Fe3Zn2Cs7Br17; ML-estimated elastic constant C11; 32.9 GPa